Predictions of a model fitted to DFT for real and hypothetical materials (not first-principles results)

formula & symmetry & case & theory & remark & donor level (0/+1) above Ev [eV] \\
\hline
KBaGd2ONI4 & C2/m & K on Ba's site & ML-DD-RSH-CAM & further charges may be stable & 0.67 \\
GaSe & P-6m2 & Br on Se's site & ML-hybrid DFT (HSE06) & further charges may be stable & 1.29 \\
LuSc3Ta2O11 & R-3 & O_i & ML-hybrid DFT (HSE06) & further charges may be stable & 0.96 \\
BaCd7O8 & P6_3mc & N_O & ML-r2SCAN with HSE06 band edges & further charges may be stable & 0.63 \\
Pb3ZrTi2O9 & Cm & V_Zr & ML-r2SCAN with HSE06 band edges & further charges may be stable & 0.32 \\
YAl3O6 & Ia-3 & V_Y & ML-hybrid DFT (HSE06) & further charges may be stable & 1.15 \\
Ag3NbSe2S2 & Cmm2 & Ba on Ag's site & ML-hybrid DFT (HSE06) & further charges may be stable & 1.55 \\
Sr3BiN & Pm-3m & Ti_Bi & ML-hybrid DFT (HSE06) & further charges may be stable & 0.39 \\
BaMgO2 & Cmcm & Nd on Ba's site & ML-r2SCAN with HSE06 band edges & further charges may be stable; 4f levels left out & 4.46 \\
Ta2O5 & C2/c & O_i & ML-hybrid DFT (HSE06) & further charges may be stable & 1.56 \\
ordered Mg0.5Zn0.5Se & P3m1 & Th_Zn & ML-hybrid DFT (HSE06) & further charges may be stable & 2.68 \\
ordered Sr0.5Ca0.5AgP & P-3m1 & Ca_Sr & ML-r2SCAN with HSE06 band edges & further charges may be stable & 0.01 \\
C5H4ClNO2 & P21/c & Nb on Cl's site & ML-hybrid DFT (HSE06) & further charges may be stable & 1.68 \\
Mg2SiO4 & Pnma & Cl_O & ML-hybrid DFT (HSE06) & further charges may be stable & 5.77 \\
BaF2 & Fm-3m & Cr on Ba's site & ML-r2SCAN with HSE06 band edges & further charges may be stable & 4.96 \\
K2ZrSb2Se6 & P2_1 & Se_i & ML-hybrid DFT (HSE06) & further charges may be stable & 0.27 \\